Read every value below as a machine-learned estimate of what the stated method would give, not as a calculation or measurement. Some random noise has been added.

Within surrogate HSE06, the pairing energy (isolated neutral defects minus neutral pair, positive if bound) for SiGe, ordered as zinc blende (the real alloy is random) with Ag at a site normally held by Si sitting right next to interstitial Zn comes to 1.7 eV.
With surrogate HSE06, the defect-pair binding energy for germanium containing a substitutional B atom and the Fe interstitial as nearest neighbours (remark: all defects neutral) is about 1.3 eV.
Note on a complex of substitutional Mo on the Ge site and the Cu interstitial at nearest-neighbour separation in germanium: pair stabilization energy (energy saved by combining two neutral defects into a neutral complex) with surrogate HSE06 is about 2.0 eV.
Surrogate HSE06 puts the pair stabilization energy (energy saved by combining two neutral defects into a neutral complex) for one N atom in place of a host Si atom as a nearest neighbour of substitutional Se on the Si site in SiGe, ordered as zinc blende (the real alloy is random) at about 1.1 eV.
[surrogate HSE06] The defect binding energy (pair and separate parts all uncharged, positive means bound) for the 1NN complex of substitutional Cd on the Si site with an extra H atom between lattice sites in silicon is 1.66 eV.
The surrogate HSE06 prediction for the trap binding energy (last interstitial only, all species neutral, positive if trapped) of an interstitial O atom attached to a dopant-vacancy complex of composition PV in silicon is 2.4 eV.
The table lists the surrogate HSE06 neutral-pair binding energy (positive when the pair is more stable than its separate neutral parts) for Sc occupying one Si site paired with the Ca-on-Ge substitution at nearest-neighbour distance in SiGe, ordered as zinc blende (the real alloy is random) as 2.49 eV.
At the surrogate HSE06 level, the defect binding energy (pair and separate parts all uncharged, positive means bound) for the first-neighbour pair formed by an extra Co atom between lattice sites and Bi at a site normally held by Si in SiGe is 0.5 eV.
For As at a site normally held by Si next to the In-on-Ge substitution in SiGe, the defect binding energy (pair and separate parts all uncharged, positive means bound) expected from surrogate HSE06 is 1.5 eV.
The interstitial binding energy (relative to the existing neutral cluster and a distant neutral interstitial, positive if bound) for the defect in Si (Fd-3m) made by adding the Ni interstitial to a vacancy decorated with one Se on adjacent substitutional sites, according to surrogate HSE06, is 3.5 eV.
Next is a defect pair in Ge (Fd-3m) with Mn at an interstitial site next to a single Au atom replacing Ge, where surrogate HSE06 puts the binding energy (energy released when two neutral defects form a neutral pair) at 1.4 eV.
Density functional theory with surrogate HSE06 puts the total cluster binding energy for a vacancy decorated with one Zn and three Se on adjacent substitutional sites in Ge (remark: all defects neutral) at 7.7 eV.
For the defect-pair binding energy (all species neutral, positive for attraction) for the nearest-neighbour pair of the Al_i defect and interstitial Na in SiGe (F-43m), the surrogate HSE06 value is 0.8 eV.
Turning to Pd occupying one Si site next to one P atom in place of a host Ge atom in SiGe, ordered as zinc blende (the real alloy is random), the surrogate HSE06 complex binding energy (sum of the two neutral formation energies minus that of the neutral pair) amounts to 1.9 eV.
